Na2O2 in P63/mmc, Mn on O's site
functional: ML-r²SCAN with HSE06 band edges
remark: further charges may be stable
(+/0) charge transition level above the VBM: 1.71 eV

orthorhombic Co₃Cs₂S₄ in Ibam, La_Cs defect
functional: ML-r²SCAN with HSE06 band edges
remark: further charges may be stable
(+/0) charge transition level above the VBM: 2.02 eV

BiFeO₃(112̄0) on a SrCuAs(101̄2) substrate
functional: ML-r²SCAN+rVV10
remark: this method failed a lab check
work of separation W_sep: 1.72 J/m²

In₃Zr on amorphous ZrO₂
functional: ML-r²SCAN
remark: a learned potential made the glass; this method failed a lab check
Φ_m,eff: 3.93 eV

monoclinic CaGeSe₂ in Cc
functional: ML-r²SCAN+rVV10
ΔH_f: -1.23 eV/atom

melt-quenched amorphous As₆Te₂₁Se₇₃
functional: ML-r²SCAN+rVV10
remark: a learned potential made the glass
mass density: 4.66 g/cm3

β-Al1.5In0.25Ga0.25O3/β-Al0.75In0.5Ga0.75O3 on β-Al0.5Ga1.5O3(001)
functional: an ML model of a dielectric-dependent hybrid + SOC
remark: this method failed a lab check
VBO (β-Al₁.₅In₀.₂₅Ga₀.₂₅O₃ − β-Al₀.₇₅In₀.₅Ga₀.₇₅O₃): -0.45 eV

orthorhombic CdCs₂Te₂ in Cmc2₁
functional: ML-r²SCAN+rVV10
remark: without LO-TO splitting
highest phonon wavenumber at q = 0 (without LO–TO splitting): 147 cm-1

tetragonal Al₂C₃Co₄Ni₂Sn₅ in P4/mmm
functional: ML-r²SCAN
resistivity ρ at 300 K: 28.4 μΩ cm

Y₂SiO₅(101̄)/CrGeTe₃(0001) heterointerface
functional: ML-r²SCAN+rVV10 with HSE06 band edges
VBO (Y₂SiO₅ − CrGeTe₃): -2.50 eV

melt-quenched amorphous 24.8La₂O₃·49.6SiO₂·19.5Al₂O₃·6P₂O₅
functional: ML-r²SCAN+rVV10
remark: a learned potential made the glass
formation energy: -3.30 eV/atom

orthorhombic HfLaNbO₆ in Pna2₁
functional: ML-r²SCANh
optical dielectric constant: 4.57

melt-quenched amorphous Al₀.₆₁Si₀.₃₉O₁.₀₁₃N₀.₄₅₅
functional: ML-r²SCAN+rVV10
remark: a learned potential made the glass
formation energy: -2.46 eV/atom

trigonal Ca₂SrTe₃ in P3̄m1, 300 K
functional: ML-r²SCAN+rVV10
lattice contribution to thermal conductivity in the isotopically pure limit: 7.0 W m⁻¹ K⁻¹

tetragonal GaInSb₂ in P4̄m2, Ga_In defect, growth conditions giving the lowest defect formation energy
functional: ML-r²SCAN with HSE06 band edges
remark: further charges may be stable
ΔH_f (E_F = E_VBM + E_g/2): -0.02 eV

amorphous La54Nb46 oxide
functional: ML-r²SCAN+rVV10
remark: a learned potential made the glass
formation energy: -3.40 eV/atom